Rough figures, taken from calculations and perturbed at random

Formula & Symmetry & Case & Functional & Remark & Result \\
\hline
SiC & F-43m & interstitial F diffusion, 3C, charge -1 & approximate r2SCAN & At the lowest form or the saddle a carrier is only weakly bound, and spreads over much of the supercell; At the highest saddle the closed shell isn't the lowest electronic state & kinetic barrier to long-range diffusion (in all three dimensions) 2.93 eV \\
alpha-Al2O3 & - & fluorine at an oxygen site beside a carbon atom occupying an aluminum site & approximate HSE06 & C_Al–F_O(-4) can rearrange into a lower defect; C_Al–F_O(-4) has rearranged away from the named sites; C_Al–F_O(-4) may not be converged; C_Al–F_O can rearrange into a lower defect; the host may rearrange around C_Al(-3) & complex binding energy with E_F at the conduction band's bottom 5.15 eV \\
wurtzite GaN & - & complex of a C_N substitution and calcium replacing a gallium atom & approximate HSE06 & - & (-1/-2) level measured from the valence band maximum 3.24 eV \\
wurtzite AlN & - & N vacancy with a vacancy left by a missing Al atom as its nearest neighbour & approximate HSE06 & - & location of ε(+2/+1) above the valence band edge 0.94 eV \\
monoclinic HfO2 & P21/c & N_O-V_O complex & approximate HSE06 & - & +3/+1 ionization level above the VBM 1.84 eV \\
Hf0.5Zr0.5O2 in hafnia's polar orthorhombic form, with Hf and Zr in alternate (001) planes & - & complex of Al substituting for Hf and Mg at a Hf site & approximate HSE06 & the host may rearrange around Al_Hf–Mg_Hf(0); the host may rearrange around Mg_Hf(0) & binding energy of the neutral pair 2.12 eV \\
monoclinic ZrO2 & P21/c & Ca atom occupying a Zr site next to an extra, interstitial F atom & approximate HSE06 & Ca_Zr–F_i can rearrange into a lower defect; F_i can rearrange into a lower defect & association energy for Ca_Zr(-2) + F_i(-1) → Ca_Zr–F_i(-3) 0.27 eV \\
silicon & - & indium in place of one silicon atom beside boron replacing a silicon atom & approximate HSE06 & - & binding energy for E_F pinned at the valence band's top 0.29 eV \\